## Li2BaGe2Se4 in R-3m
ML-r²SCAN+rVV10 results
remark: without LO-TO splitting
highest optical phonon frequency at Γ: 350 cm^-1

## CaSn2P2 in P-3m1
ML-r²SCAN results
remark: without LO-TO splitting
highest optical phonon frequency at Γ: 303 cm^-1

## Ca5SnSe6 in C2/m
ML-r²SCAN+rVV10 results
remark: without LO-TO splitting
highest optical phonon frequency at Γ: 228 cm^-1

## scheelite-type SrCrO4
ML-HSE06 results
remark: without LO-TO splitting
highest optical phonon frequency at Γ: 974 cm^-1

## ScCu3Sn5Ir in C2
ML-r²SCAN results
remark: without LO-TO splitting
highest optical phonon frequency at Γ: 235 cm^-1

## Cr2Os2O11 in R-3m
ML-r²SCANh results
remark: without LO-TO splitting
highest optical phonon frequency at Γ: 970 cm^-1

## Sc2CrGaSe2S4 in P-1
ML-HSEsol results
remark: without LO-TO splitting
highest optical phonon frequency at Γ: 377 cm^-1

## P2OS2 in P1
ML-r²SCAN+rVV10 results
remark: without LO-TO splitting
highest optical phonon frequency at Γ: 929 cm^-1

## Sr3RuRhO6 in R-3c
ML-r²SCAN results
remark: without LO-TO splitting
highest optical phonon frequency at Γ: 605 cm^-1

## Cu3NbSe2Rh2 in Cmm2
ML-r²SCAN results
remark: without LO-TO splitting
highest optical phonon frequency at Γ: 297 cm^-1

## BaSrGe4O8 in F23
ML-r²SCAN results
remark: without LO-TO splitting
highest optical phonon frequency at Γ: 860 cm^-1

## Cu3In2ScO6 in R3m
ML-r²SCAN results
remark: without LO-TO splitting
highest optical phonon frequency at Γ: 713 cm^-1

## SrLa2O4 in Cmcm
ML-r²SCAN results
remark: without LO-TO splitting
highest optical phonon frequency at Γ: 524 cm^-1

## Ca2YSbO6 in R-3
ML-r²SCAN results
remark: without LO-TO splitting
highest optical phonon frequency at Γ: 737 cm^-1

## K3Ba3AlP4 in P63mc
ML-r²SCAN results
remark: without LO-TO splitting
highest optical phonon frequency at Γ: 369 cm^-1

## InAsS4 in I-4
ML-HSE06 results
remark: without LO-TO splitting
highest optical phonon frequency at Γ: 416 cm^-1

## CaNb2Fe4Ge3O6 in Pbcm
ML-PBE0 results
remark: without LO-TO splitting
highest optical phonon frequency at Γ: 710 cm^-1

## Mn2Ga2C in P63/mmc
ML-r²SCAN results
remark: without LO-TO splitting
highest optical phonon frequency at Γ: 662 cm^-1

## PbZr3O8 in I-42m
ML-r²SCAN results
remark: without LO-TO splitting
highest optical phonon frequency at Γ: 678 cm^-1

## Sc2WN4 in P21/m
ML-r²SCAN results
remark: without LO-TO splitting
highest optical phonon frequency at Γ: 918 cm^-1

## MnCu3S2O2 in Cmc21
ML-r²SCAN results
remark: without LO-TO splitting
highest optical phonon frequency at Γ: 597 cm^-1

## Ba5SnGeAs6 in Pc
ML-r²SCAN+rVV10 results
remark: without LO-TO splitting
highest optical phonon frequency at Γ: 256 cm^-1

## Ga3Co3Mo4 in Immm
ML-r²SCAN results
remark: without LO-TO splitting
highest optical phonon frequency at Γ: 302 cm^-1

## Y(HSiO3)2·H2O in P-1
ML-r²SCAN results
remark: without LO-TO splitting
highest optical phonon frequency at Γ: 3711 cm^-1

## LiSnPSe4 in Cmcm
ML-r²SCAN+U results
remark: without LO-TO splitting
highest optical phonon frequency at Γ: 453 cm^-1

## Sc4V3AsW4O28 in Pm
ML-r²SCAN+rVV10 results
remark: without LO-TO splitting
highest optical phonon frequency at Γ: 1075 cm^-1

## KZnP3O9 in R3
ML-r²SCAN results
remark: without LO-TO splitting
highest optical phonon frequency at Γ: 1294 cm^-1

## Cs3Rb3TlInS6 in C2/m
ML-r²SCAN+rVV10 results
remark: without LO-TO splitting
highest optical phonon frequency at Γ: 329 cm^-1

## HfSnGe4O12 in P1
ML-r²SCAN results
remark: without LO-TO splitting
highest optical phonon frequency at Γ: 929 cm^-1

## K19Rb15Zn7Bi2Sb14 in R-3m
ML-r²SCAN+rVV10 results
remark: without LO-TO splitting
highest optical phonon frequency at Γ: 233 cm^-1

## ScTaNb2Ga2O12 in P-1
ML-r²SCAN results
remark: without LO-TO splitting
highest optical phonon frequency at Γ: 861 cm^-1

## RaCaGe2O6 in Fm-3m
ML-r²SCAN+U results
remark: without LO-TO splitting
highest optical phonon frequency at Γ: 731 cm^-1